{"compound": "Te dissolved in Rh at 750 K", "method": "ML-DFT (r2SCAN)", "free energy of grain boundary segregation [eV]": -0.91}
{"compound": "At2 Na4 O1", "space_group": "No. 139", "method": "ML-r²SCAN+rVV10", "estimated band gap Eg [eV]": 2.55}
{"compound": "film of IrNb on a-ZrO₂", "method": "ML-DFT (r2SCAN)", "remark": "a learned potential made the glass", "unrelaxed W_sep [J m⁻²]": 3.49}
{"compound": "Lu2La2O7", "space_group": "Fd-3m", "system": "Lu and La on each other's sites, charge: 0", "method": "ML-DFT (r2SCAN)", "energy cost of swapping two nearby atoms [eV]": 0.58}
{"compound": "Cl1 H1 Sr1", "space_group": "No. 129", "method": "ML-hybrid DFT (HSE06)", "high-frequency dielectric constant": 3.29}
{"compound": "melt-quenched amorphous 79.5GeO₂–20.5Nb₂O₅ (mol%)", "method": "ML-r²SCAN+rVV10", "remark": "a learned potential made the glass", "elastic modulus (E) [GPa]": 50.5}
{"compound": "MoRe4Si4", "space_group": "I4/mmm", "system": "(001) surface", "method": "ML-DFT (r2SCAN)", "r2SCAN-calculated hydrogen adsorption energy ΔE_H [eV]": -0.65}
{"compound": "Se1 Ti4", "space_group": "No. 114", "method": "ML-DFT (r2SCAN)", "bulk modulus K [GPa]": 124}
{"compound": "Al1 Ba3 O7 Sb1", "space_group": "No. 107", "method": "ML-DFT (r2SCAN)", "CBM effective mass [m_0]": 0.46}
{"compound": "Cu1 W5", "space_group": "No. 156", "method": "ML-DFT (r2SCAN)", "bulk modulus K [GPa]": 288}
{"compound": "Ga₀.₃₇₅In₀.₆₂₅P/Al₀.₂₅Ga₀.₇₅As₀.₅Sb₀.₅ heterostructure on InAs₀.₀₆₂₅P₀.₉₃₇₅(001)", "method": "ML-HSE06+SOC", "remark": "this method failed a lab check", "conduction band step from the first layer to the second layer [eV]": 0.30}
{"compound": "Zr₂Rh in contact with InGaP₂ (110)", "method": "ML-DFT (r2SCAN)", "energy per unit interface area [J m⁻²]": -0.76}
{"compound": "melt-quenched amorphous 52Al₂O₃–48Ga₂O₃ (mol%)", "method": "ML-r²SCAN+rVV10", "remark": "a learned potential made the glass", "density ρ [g cm⁻³]": 4.19}
{"compound": "melt-quenched amorphous S₂₄Se₇₆", "method": "ML-hybrid DFT (HSE06)", "remark": "a learned potential made the glass", "estimated Eg excluding tail states [eV]": 2.43}
{"compound": "Cd2 Se3 Zn1", "space_group": "No. 9", "system": "Se_{Zn} center, in the growth limit that most favours this defect", "method": "ML-r²SCAN+rVV10 with HSE06 band edges", "remark": "further charges may be stable", "formation energy with the Fermi level at midgap [eV]": 1.69}
{"compound": "bilayer SrHI", "method": "ML-r²SCAN+rVV10", "remark": "this method failed a lab check", "work of separation W_sep [J m⁻²]": 0.251}
{"compound": "Ga3Ag on amorphous ZrO2", "method": "ML-DFT (r2SCAN)", "remark": "a learned potential made the glass; this method failed a lab check", "effective work function [eV]": 3.92}
{"compound": "Fe1 Li2 S2 Se8", "space_group": "No. 14", "method": "ML-hybrid DFT (HSE06)", "high-frequency dielectric constant": 6.72}
{"compound": "melt-quenched amorphous Ge₅₁Se₄₉", "method": "ML-r²SCAN+D3", "remark": "a learned potential made the glass", "formation energy [eV atom⁻¹]": -0.14}
{"compound": "Pnma GeSe (001) covered by P6₃mc AlN (112̄0)", "method": "ML-r²SCAN+rVV10", "remark": "this method failed a lab check", "W_sep [J m⁻²]": 0.86}
{"compound": "BaRa3Si4N8", "space_group": "P63mc", "system": "K on Ra's site", "method": "an ML model of the study of a defect (r²SCAN, against HSE06's band edges, with one trapped carrier's self-interaction removed)", "remark": "further charges may be stable", "E_f(defect) at EF = (EV + EC)/2 for the most favorable chemical potentials [eV]": 0.30}
{"compound": "As3 Cd2 P1 Si2", "space_group": "No. 5", "system": "(210) slab", "method": "ML-r²SCAN+rVV10", "surface formation energy [J m⁻²]": 0.84}
{"compound": "single-layer ZrNCl in contact with HfSiS", "method": "ML-r²SCAN+rVV10 with HSE06 band edges", "remark": "this method failed a lab check", "n-type Schottky barrier [eV]": 0.30}
{"compound": "Bi4 Mg4 Se5 Te5", "space_group": "No. 6", "method": "ML-DFT (r2SCAN)", "bulk modulus K [GPa]": 27.6}